A fitted model's guesses (not simulated directly).

ML-r²SCAN predicts that SmCo2Al8 (Pbam, no. 55) has a mean sound speed of 4.6 km/s.